Estimated by a model fitted to DFT

ML-r2SCAN+rVV10 predicts that a La(001)/SrO-terminated SrTiO3(001) (cubic perovskite structure) stack (remark: this method failed a lab check: a work of adhesion's change between two substrates) has a work of separation of 1.1 J/m^2.
ML-r2SCAN+rVV10 gives F-43m ZnSe(111)A grown on R-3m TlBiS2(0001) a work of separation of 0.3 J/m^2.
ML-r2SCAN+rVV10 predicts that P-3m1 Co2AlSi2(01-11) grown on Pm-3m KMgF3(100) (remark: this method failed a lab check: work of separation) has a work of separation of 0.7 J/m^2.
ML-r2SCAN+rVV10 gives a Cr(110)/CoSi(001) (FeSi structure) stack (remark: this method has passed no lab check, and failed one on pairs that react) a work of separation of 4.1 J/m^2.